These calculated values have been blurred a little, so none is exact

{"compound": "HfZrO4", "space_group": "Pc", "system": "Mg on Hf's site next to Y on Hf's site, an ordered alloy", "method": "approximate HSE06", "remark": "Mg_Hf–Y_Hf(-3) can rearrange into a lower defect; Mg_Hf–Y_Hf can rearrange into a lower defect", "pair binding energy (> 0 is attractive) for Mg_{Hf}²⁻ + Y_{Hf}⁻ → (Mg_{Hf}–Y_{Hf})³⁻ [eV]": -0.83}
{"compound": "cubic BAs", "system": "Be_{B}-Be_{B} pair", "method": "approximate HSE06", "pair binding energy (> 0 is attractive) for neutral defects [eV]": 0.07}
{"compound": "GaN", "system": "Li_{Ga}-Al_{Ga} pair", "method": "approximate HSE06", "pair binding energy (> 0 is attractive) for neutral defects [eV]": 0.05}
{"compound": "quartz-type GeO₂", "system": "Y_{Ge}-N_{O} pair", "method": "approximate HSE06", "remark": "N_O–Y_Ge can rearrange into a lower defect; the host may rearrange around N_O–Y_Ge(+1); Y_Ge can rearrange into a lower defect", "pair binding energy (> 0 is attractive) for N_{O}⁺ + Y_{Ge}⁰ → (N_{O}–Y_{Ge})⁺ [eV]": 2.83}
{"compound": "monoclinic HfO2", "space_group": "P21/c", "system": "La on Hf's site next to Zr on Hf's site", "method": "approximate HSE06", "remark": "the host may rearrange around La_Hf(+1)", "pair binding energy (> 0 is attractive) for La_{Hf}⁺ + Zr_{Hf}⁰ → (La_{Hf}–Zr_{Hf})⁺ [eV]": -0.16}
{"compound": "alpha-quartz SiO2", "space_group": "P3221", "system": "As on Si's site next to C on O's site", "method": "approximate HSE06", "remark": "As_Si–C_O can rearrange into a lower defect; the host may rearrange around As_Si–C_O(+2)", "pair binding energy (> 0 is attractive) for As_{Si}⁺ + C_{O}⁺ → (As_{Si}–C_{O})²⁺ [eV]": 0.58}
{"compound": "zinc-blende GaP", "space_group": "F-43m", "system": "Si on Ga's site next to a vacancy of P", "method": "approximate HSE06", "remark": "Si_Ga–v_P can rearrange into a lower defect; v_P can rearrange into a lower defect", "pair binding energy (> 0 is attractive) for Si_{Ga}⁺ + Vac_{P}⁻ → (Si_{Ga}–Vac_{P})⁰ [eV]": 0.24}
{"compound": "HfSiO₄", "space_group": "I4₁/amd, no. 141", "system": "N_{O}-B_{Si} pair", "method": "approximate HSE06", "pair binding energy (> 0 is attractive) for B_{Si}⁻ + N_{O}⁻ → (B_{Si}–N_{O})²⁻ [eV]": -0.75}
{"compound": "AlN", "system": "Zr_{Al}-S_{N} pair", "method": "approximate HSE06", "pair binding energy (> 0 is attractive) for Fermi level in the middle of the gap [eV]": -0.58}
{"compound": "bixbyite In₂O₃", "space_group": "Ia-3, no. 206", "system": "N_{O}-Hf_{In} pair", "method": "approximate HSE06", "pair binding energy (> 0 is attractive) for neutral defects [eV]": 1.39}